Formula & Space group & Theory & Result \\
\hline
potassium calcium fluorocarbonate (KCa(CO3)F) & No. 8 & ML-r²SCAN & electronic part of the relative permittivity at the r²SCAN level 2.34 \\
barium metatantalate (BaTa2O6) & No. 200 & ML-HSE & ε∞ 4.76 \\
K4O12Br & No. 204 & ML-r²SCAN & electronic part of the relative permittivity at the r²SCAN level 3.36 \\
Ag13In3V2Li2N6O32 & No. 2 & ML-HSE & ε∞ 3.88 \\
K4GeSe4 & P-421c & ML-PBEsol+U & ε∞ 4.00 \\
Li2In2SiS6 & Cc & ML-r²SCAN & electronic part of the relative permittivity at the r²SCAN level 4.72 \\
Tl3BTe3 & No. 11 & ML-r²SCAN & ε∞ 11.7 \\
VRb2CsSe3S & No. 11 & ML-r²SCAN & electronic part of the relative permittivity at the r²SCAN level 3.92 \\
Ca4W2O9 & C2/c & ML-r2SCAN+U and HSE06 & ε∞ 4.29 \\
NbMgLaO5 & No. 129 & ML-r²SCAN & ε∞ 3.73 \\
CuFeO2 & P-4m2 & ML-HSE06, on the structure from r2SCAN+U & ε∞ 6.07 \\
Ti2Ca3O7 & No. 46 & ML-r²SCAN & electronic part of the relative permittivity at the r²SCAN level 4.82 \\
HgMg4Ca3Se8 & No. 11 & ML-HSE & ε∞ 6.18 \\
NiZn2O3 & No. 164 & ML-r2SCAN0 & ε∞ 4.34 \\
Zr3Ca4O10 & No. 139 & ML-r²SCAN & ε∞ 4.00 \\
ScAgS2 & No. 166 & ML-r²SCAN & electronic part of the relative permittivity at the r²SCAN level 7.32 \\